Machine-learning estimates for known or invented materials:

Crystal  Symmetry  Case  Theory  Median vg of heat-carrying phonons [km/s]
ZnMnGa₄O₈  Cm  for T = 300 K  ML-r²SCAN+rVV10  3.38
Mg₅O₄Se  R3m  for T = 300 K  ML-r²SCAN+rVV10  3.58